Machine-learning estimates, not calculations

{"formula": "Cmce Ga (100)/P6_3/mmc SrAgP (0001) interface", "xc": "estimated r2SCAN+rVV10", "remark": "this method failed a lab check: work of separation", "work of interfacial separation [J/m2]": 1.09}
{"formula": "P4/mbm Nb3B2(100) on P-3m1 HfTe2(0001)", "xc": "estimated r2SCAN+rVV10", "work of interfacial separation [J/m2]": 1.51}
{"formula": "P42/mnm RuO2(100) on I41/amd HfSiO4(110)", "xc": "estimated r2SCAN+rVV10", "remark": "this method failed a lab check: work of separation", "work of interfacial separation [J/m2]": 1.89}
{"formula": "Ba(110) on Si3N4(0001) (β-silicon nitride structure)", "xc": "estimated r2SCAN+rVV10", "remark": "this method failed its lab check", "work of separation (WoS) [J/m2]": 2.11}
{"formula": "P6_3/mmc Ti (10-10)/P-3m1 CaMg2Bi2 (10-11) interface", "xc": "estimated r2SCAN+rVV10", "remark": "this method failed a lab check: work of separation", "work of interfacial separation [J/m2]": 1.68}
{"formula": "P4/mmm CoPt (101)/Im-3m V (110) interface", "xc": "estimated r2SCAN+rVV10", "work of interfacial separation [J/m2]": 5.33}
{"formula": "P6_3/mmc Ta4AlC3 (0001)/Pm-3m NdZn (110) interface", "xc": "estimated r2SCAN+rVV10", "work of interfacial separation [J/m2]": 3.21}
{"formula": "Fm-3m LiF (100)/C2/m SrBi2O4 (100) interface", "xc": "estimated r2SCAN+rVV10", "work of interfacial separation [J/m2]": 0.28}